Compound & Symmetry & Method & Result \\
\hline
rhombohedral BiAlO3 & R3c, #161 & ML-hybrid DFT (HSE06) & ion-clamped dielectric constant 5.20 \\
rhombohedral CsTh3N4 & R-3m, #166 & ML-DFT (r2SCAN) & E_form -1.47 eV/atom \\